Estimated by a model fitted to DFT

crystal  space group  system  functional  remark  result
HfZrO4  Pc  In_Zr substitution next to interstitial K, an ordered alloy  surrogate HSE06  shallow levels aren't counted  transition level below conduction band (+1/0) 5.08 eV
cubic Y2O3  -  first-neighbour pair formed by the Li interstitial and Mo at a site normally held by Y  ML-predicted HSE06  shallow levels aren't counted  ε(+2/+1) measured down from the conduction band edge 1.99 eV
wurtzite AlN  -  substitutional Ge on the Al sublattice paired with interstitial Be  surrogate HSE06  shallow levels aren't counted  depth of the +1/-1 level below the CBM 1 eV
hexagonal La2O3  P-3m1  W on La's site next to interstitial Co  surrogate HSE06  shallow levels aren't counted  +4/+3 transition level relative to the CBM (downward) 2.72 eV
β-Ga2O3  -  first-neighbour pair formed by an empty O lattice site and the Ni_i defect  ML-HSE06  shallow levels aren't counted  transition level below conduction band (+3/+2) 2.48 eV